Properties predicted by machine learning for materials that may not exist (not first-principles results):

Within ML-hybrid DFT (HSE06), the (100) surface of ZnWO4 (space group P-1) (from the bulk band edges) is found to have an ionization energy of 8.53 eV.
A (110) slab of monoclinic lanthanum cobalt manganite (from the bulk band edges) was studied in ML-hybrid DFT (HSE06), where its ionization energy equals 5.65 eV.
Within ML-hybrid DFT (HSE06), the (0001) surface of BiTiNbO6 (space group P-31c) (from the bulk band edges) is found to have an ionization energy of 5.39 eV.
Within ML-hybrid DFT (HSE06), a (001) slab of Ca2PdO4 (space group C2/c) (from the bulk band edges) is found to have an ionization energy of 5.55 eV.
A (001) slab of BiCrO4F (space group C2/m) (from the bulk band edges) was studied in ML-DFT (r2SCAN), where its ionization energy equals 8.39 eV.
Within ML-hybrid DFT (HSE06), the (100) surface of Ca2CrAl2Si3O12(OF) (space group P21/m) (from the bulk band edges) is found to have an ionization energy of 8.03 eV.
The (001) surface of Pb2ZnO2Br2 (space group C2/m) (from the bulk band edges) was studied in ML-hybrid DFT (HSE06), where its ionization energy equals 6.45 eV.
Within ML-hybrid DFT (HSE06), a (01-12) slab of ordered In0.5Ga0.5F3 (space group R-3) (from the bulk band edges) is found to have an ionization energy of 12.06 eV.
A (010) slab of C24H32Cl2N8O2Pt (space group P-1) (from the bulk band edges) was studied in ML-hybrid DFT (HSE06), where its ionization energy equals 5.86 eV.
Within ML-DFT (r2SCAN), a (20-1) slab of Ga4GeO8 (space group C2/m) (from the bulk band edges) is found to have an ionization energy of 9.28 eV.
Within ML-r²SCAN+rVV10, a (10-12) slab of mercury selenide (space group P3_221) (from the bulk band edges) is found to have an ionization energy of 5.72 eV.
The (01-12) surface of BaCuYS3 (space group R-3m) (from the bulk band edges) was studied in ML-DFT (r2SCAN), where its ionization energy equals 4.13 eV.
A (100) slab of SrB3O3(OH)5·H2O (space group P-1) (from the bulk band edges) was studied in ML-r²SCAN+rVV10, where its ionization energy equals 7.05 eV.
A (100) slab of Lu2MnVO6 (space group P2_1/c) (from the bulk band edges) was studied in ML-hybrid DFT (HSE06), where its ionization energy equals 4.67 eV.
A (001) slab of europium(II) iodide (space group Pm) (from the bulk band edges) was studied in ML-r²SCAN+U+rVV10, where its ionization energy equals 4.53 eV.
A (010) slab of LiMnB2O5 (space group P2_1/c) (from the bulk band edges) was studied in ML-r²SCAN+U, where its ionization energy equals 6.64 eV.
A (010) slab of Ra3Ge2Fe6O16 (space group P-1) (from the bulk band edges) was studied in ML-hybrid DFT (HSE06), where its ionization energy equals 6.28 eV.
The (113) surface of LaPS3 (space group P21/m) (from the bulk band edges) was studied in ML-hybrid DFT (HSE06), where its ionization energy equals 5.89 eV.
The (100) surface of Cu3Bi7Sb8S24 (space group Pnma) (from the bulk band edges) was studied in ML-DFT (r2SCAN), where its ionization energy equals 5.18 eV.
A (102) slab of yttrium oxyfluoride (space group P4/nmm) (from the bulk band edges) was studied in ML-hybrid DFT (HSE06), where its ionization energy equals 6.94 eV.
Within ML-hybrid DFT (HSE06), the (100) surface of CaTiO3 (space group Pnma) (from the bulk band edges) is found to have an ionization energy of 7.56 eV.
A (110) slab of RhAsPo (space group P2_13) (from the bulk band edges) was studied in ML-DFT (r2SCAN), where its ionization energy equals 4.79 eV.
The (100) surface of LaCdSbO (space group P4/nmm) (from the bulk band edges) was studied in ML-DFT (r2SCAN), where its ionization energy equals 3.44 eV.
A (010) slab of CaVO3 (space group P-1) (from the bulk band edges) was studied in ML-r²SCAN+U, where its ionization energy equals 4.20 eV.